Surrogate-model predictions

formula, symmetry, system, method, remark, result
monoclinic HfO2, P21/c, "complex of substitutional As on the O sublattice and an extra, interstitial Fe atom", ML-predicted HSE06, -, binding energy (positive if they attract) (As_O(-1) + Fe_i(0) → As_O–Fe_i(-1)) 0.59 eV
zinc-blende GaAs, -, Si on As's site next to Te on As's site, ML-estimated HSE06, -, neutral-state association energy 1.63 eV
LaAlO3, -, "interstitial Hf atom [+2], rhombohedral", ML-predicted r2SCAN, -, rate-limiting migration barrier 1.75 eV
SiC, P63mc, "nickel migration by the interstitial mechanism, 4H, charge +1", ML-r2SCAN, -, diffusion barrier 1.61 eV
low quartz (SiO2), -, "extra, interstitial lithium atom paired with interstitial lithium", ML-estimated HSE06, -, binding energy (positive if they attract) (between neutral defects) 3.75 eV
bixbyite In2O3, Ia-3, first-neighbour pair formed by the Sc-on-In substitution and S occupying one O site, ML-HSE06, -, pair binding energy for a Fermi level at the host's own trapped hole's level 0.2 eV
zinc-blende GaP, F-43m, one Cl atom in an interstitial position and one Mg atom in place of a host Ga atom side by side, ML-estimated HSE06, -, fixed-charge binding energy for Mg_Ga(-1) + Cl_i(-1) → Mg_Ga–Cl_i(-2) 0.05 eV
beta-Si3N4, -, B_Si-In_Si pair, ML-estimated HSE06, shallow levels aren't counted, transition level above valence band (0/-1) 0.82 eV
HfSiO4, I41/amd, single Te atom replacing O next to a single Mn atom replacing Si, surrogate HSE06, -, binding energy (positive if they attract) (Mn_Si(+1) + Te_O(+4) → Mn_Si–Te_O(+5)) 0.87 eV
wurtzite AlN, -, substitutional lanthanum on the aluminum sublattice beside boron at an aluminum site, ML-HSE06, shallow levels aren't counted, "+2/+1 level, VBM-referenced 0.03 eV"
"Hf0.5Zr0.5O2 in hafnia's polar orthorhombic form, with Hf and Zr in alternate (001) planes", -, Fe on Zr's site next to a vacancy of Hf, ML-estimated HSE06, -, fixed-charge binding energy (q = -6) -0.9 eV
rutile SnO2, -, P on Sn's site next to Ta on Sn's site, ML-predicted HSE06, -, binding energy of the neutral pair -0.06 eV
monoclinic ZrO2, -, Si on Zr's site next to interstitial Cl, ML-predicted HSE06, -, reaction energy gain for Si_Zr(0) + Cl_i(+1) → Si_Zr–Cl_i(+1) 1.05 eV
Ge, -, "Ag_Ge–V_Ge complex [0], diamond-cubic", surrogate HSE06, -, hopping barrier for long-range diffusion 1.04 eV
2H-WSe2, -, 1NN complex of substitutional Ca on the W site with the Ni interstitial, ML-predicted HSE06, shallow levels aren't counted, -1/-2 level relative to the VBM 0.89 eV
bixbyite Y2O3, -, O-site S with an adjacent O vacancy in the 0 charge state, estimated r2SCAN, -, long-range migration barrier 2.89 eV
wurtzite ZnO, -, Fe at a site normally held by Zn as a nearest neighbour of the V_O defect, surrogate HSE06, -, binding energy associated with Fe_Zn(0) + v_O(+2) → Fe_Zn–v_O(+2) 0.32 eV
Si, -, "Pt_Si + V_Si complex in charge state -2, diamond-cubic", ML-predicted r2SCAN, -, rate-limiting migration barrier 1.6 eV
wurtzite GaN, -, mobile interstitial B carrying total charge -1, ML-HSE06, -, kinetic barrier to long-range diffusion 1.86 eV
zinc-blende ZnS, -, Cd on Zn's site next to Si on S's site, estimated HSE06, shallow levels aren't counted, transition level above valence band (+3/+2) 0.01 eV
InGaZnO4, P2/m, "Ga on Zn's site next to Zr on Zn's site, an ordered alloy", estimated HSE06, -, binding energy (positive if they attract) (Fermi level at the conduction band's bottom) -0.61 eV
AlAs, F-43m, "vanadium migration by the interstitial mechanism, zinc-blende, charge 0", surrogate HSE06, -, migration barrier 1.62 eV
anatase TiO2, -, zinc replacing a titanium atom beside substitutional rhenium on the titanium sublattice, surrogate HSE06, -, binding energy (positive if they attract) (Re_Ti(+3) + Zn_Ti(0) → Re_Ti–Zn_Ti(+3)) 0.31 eV
CuAu-I ordered InGaAs2, -, "N on the As site next to N in place of one As atom, an ordered alloy", ML-predicted HSE06, -, stabilization energy of the pair in N_As(0) + N_As(0) → N_As–N_As(0) -0.19 eV